# Values estimated by a neural network (not simulated directly)

ML-DFT (r2SCAN) run on orthorhombic Hf3Cu3Ir14 (Cmcm), (110) face finished: workfunction = 4.80 eV
ML-r2SCAN with HSE06 band edges run on 4H-SiC (0001) contacted by La2Ni3 (remark: this method failed a lab check) finished: electron injection barrier = 1.20 eV
ML-r2SCAN+U run on monoclinic Ti3SiTe8 (P2_1/m) finished: G-modulus = 14.6 GPa
ML-r2SCAN+rVV10 run on double-layer Ta3IrSe8 (remark: this method failed a lab check) finished: W_sep = 0.342 J m-2
ML-r2SCAN+rVV10 with HSE06 band edges run on interface between CuPd (110) and diamond-structured C (110) finished: electron injection barrier = 4.09 eV
ML-r2SCAN+rVV10 run on cubic Ba3Y3PuSe8 (F-43m) finished: ΔEf = -2.21 eV/atom
an ML model of a dielectric-dependent hybrid + spin-orbit coupling run on YScO3/NaSbO3 on Sr0.5Ca0.5ZrO3(001) (remark: this method failed a lab check) finished: valence band step from NaSbO3 to YScO3 = 0.53 eV
ML-hybrid DFT (HSE06) run on SiSrTiOxNy glass (Si:Sr:Ti = 63:33:4, O:N = 93:7) (remark: a learned potential made the glass) finished: predicted electronic band gap taking tail states into account = 4.27 eV
ML-RPBE run on tetragonal Co2PbGeP4 (I-4), (100) face finished: sulfur adsorption energy calculated with the RPBE functional = -0.77 eV
ML-DFT (r2SCAN) run on Nb3W/Al2O3 (remark: a learned potential made the glass) finished: ideal work of separation with unrelaxed surfaces = 2.82 J m-2
ML-DFT (r2SCAN) run on fcc Cu, isolated Si impurity finished: solution energy referenced to the solute's elemental chemical potential = -0.22 eV
ML-HSE06 + spin-orbit coupling run on Si1−xGex (x = 0.96875)/AlAs1−xPx (x = 0.25) heterojunction on GaAs(001) (remark: this method failed a lab check) finished: valence band step from AlAs0.75P0.25 to Si0.03125Ge0.96875 = 1.32 eV